ML estimates for known or invented materials (not first-principles results)

[ML-HSE06] CsLiTeBr₆ (P312, #149): predicted VBM–CBM gap = 3.37 eV
[ML-r2SCAN] SrGa4O7 (P63/m), neutral O vacancy, O-rich: formation enthalpy = 4.73 eV